Machine-learning estimates, not calculations

Task: estimate the surrogate HSE06 result for the C_O-Ti_Ge pair in quartz-type GeO2 (remark: shallow levels aren't counted).
Answer: transition level below conduction band (+2/+1) 3.11 eV

Task: estimate the ML-estimated HSE06 result for Fe on Ga's site next to Te on As's site in zinc-blende GaAs (F-43m) (remark: shallow levels aren't counted).
Answer: transition level above valence band (+1/0) 0.11 eV

Q: What does ML-estimated r2SCAN give for Y(i)(+1) in bulk 2H-MoS2?
A: The kinetic barrier to long-range diffusion is 1.5 eV.

Q: What does surrogate HSE06 give for Ba on Si's site next to C on Si's site in α-quartz SiO2?
A: The energy gain upon Ba_Si(-1) + C_Si(0) → Ba_Si–C_Si(-1) is 1.89 eV.

Q: What does ML-HSE06 give for W on Si's site next to interstitial H in Si2N2O (Cmc21) (remark: shallow levels aren't counted)?
A: The transition level above valence band (0/-1) is 4.12 eV.

Task: estimate the estimated HSE06 result for Be on Al's site next to Cl on O's site in α-Al2O3.
Answer: fixed-charge binding energy (q = +2) 1.16 eV

Task: estimate the surrogate HSE06 result for a nearest-neighbor pair of substitutional Mg on the Y sublattice and In on the Y site in bixbyite Y2O3.
Answer: complex binding energy, In_Y(-2) + Mg_Y(-1) → In_Y–Mg_Y(-3) -0.28 eV

Task: estimate the ML-predicted HSE06 result for Zr at a site normally held by Al paired with the Mn_Al substitutional defect at nearest-neighbour distance in wurtzite AlN (remark: shallow levels aren't counted).
Answer: transition level above valence band (+2/+1) 0.77 eV

Q: What does surrogate HSE06 give for Ag on Zr's site next to Ca on Zr's site in monoclinic ZrO2 (P21/c)?
A: The binding energy evaluated at mid-gap is -0.86 eV.

Task: estimate the ML-predicted HSE06 result for a nearest-neighbor pair of a V_O vacancy and Ni at a Hf site in hafnon, HfSiO4 (remark: shallow levels aren't counted).
Answer: ε(-2/-3) − E_V 6.17 eV

Task: estimate the estimated HSE06 result for interstitial Ni paired with an O_i interstitial in rock-salt MgO (remark: shallow levels aren't counted).
Answer: ε(+2/+1) referenced to the valence band edge 2.11 eV

Task: estimate the ML-predicted HSE06 result for Ba on W's site next to Sn on W's site in 2H-WS2 (P63/mmc) (remark: shallow levels aren't counted).
Answer: -1/-2 level below the conduction band minimum 0.86 eV

Q: What does surrogate HSE06 give for one Ti atom in place of a host Si atom in the first coordination shell of the Se-on-Si substitution in c-Si (remark: shallow levels aren't counted)?
A: The ε(+2/+1) referenced to the valence band edge is 0.49 eV.

Q: What does ML-predicted HSE06 give for Bi on the C site paired with an O atom at an interstitial site in 4H-SiC?
A: The binding energy of the neutral pair is 1.14 eV.

Q: What does surrogate HSE06 give for a nearest-neighbor pair of Ti in place of one Zn atom and Re at a Zn site in wurtzite ZnO (P63mc) (remark: shallow levels aren't counted)?
A: The transition level below conduction band (+3/+2) is 0.78 eV.

Task: estimate the ML-HSE06 result for substitutional Y on the Hf sublattice beside W on the Zr site in Hf0.5Zr0.5O2 in hafnia's polar orthorhombic form, with Hf and Zr in alternate (001) planes (remark: shallow levels aren't counted).
Answer: -4/-5 charge-state transition energy above the VBM 5.48 eV